triclinic CsTcHBr6 (No. 2), neutral H-site vacancy, at the H-rich extreme by ML-r2SCAN+rVV10 => formation energy 1.63 eV
tetragonal W2Fe3RuBe2 (No. 132), neutral W-site vacancy, at the W-rich extreme by ML-r2SCAN meta-GGA => formation energy 2.57 eV
orthorhombic Ti2MoS6 (No. 63), neutral S-site vacancy, at the S-rich extreme by ML-r2SCAN+D4 => formation energy 1.72 eV
CdTe (F-43m), neutral Cd vacancy, Cd-rich by ML-r2SCAN+rVV10 => formation energy 2.81 eV
tetragonal magnesium silicon diphosphide (No. 122), neutral Mg-site vacancy, at the Mg-rich extreme by ML-r2SCAN meta-GGA => formation energy 4.36 eV
cubic Ti7GaC8 (No. 225), neutral C-site vacancy, at the C-rich extreme by ML-r2SCAN meta-GGA => formation energy -0.42 eV
hexagonal perovskite Ba5Ta4O15, neutral Ta-site vacancy, at the Ta-rich extreme by ML-r2SCAN meta-GGA => formation energy 13.70 eV
monoclinic CoSbO4 (No. 12), neutral O-site vacancy, at the O-rich extreme by ML-r2SCAN+U => formation energy 2.94 eV
Mg3Ga3Ge2SbO14 (P321), neutral Mg vacancy, Mg-rich by ML-r2SCAN meta-GGA => formation energy 10.18 eV
Ca3SeF3 (R-3), neutral F vacancy, F-rich by ML-r2SCAN meta-GGA => formation energy 6.53 eV
hexagonal Y3In7Ga15Pd24 (No. 191), neutral In-site vacancy, at the In-rich extreme by ML-r2SCAN meta-GGA => formation energy 1.66 eV
monoclinic Ba7Ga2Te6F8 (No. 12), neutral F-site vacancy, at the F-rich extreme by ML-r2SCAN meta-GGA => formation energy 6.14 eV
cubic V6Zn7Al16 (No. 225), neutral Al-site vacancy, at the Al-rich extreme by ML-r2SCAN meta-GGA => formation energy 0.74 eV
cubic ordered Na0.5Li1.5TiTaO6 (No. 201), neutral O-site vacancy, at the O-rich extreme by ML-r2SCAN meta-GGA => formation energy -0.21 eV
SrMgCdSe3 (Cmcm), neutral Se vacancy, Se-rich by ML-r2SCAN+rVV10 => formation energy 2.58 eV
tetragonal La3Pd5 (No. 123), neutral La-site vacancy, at the La-rich extreme by ML-r2SCAN meta-GGA => formation energy 2.99 eV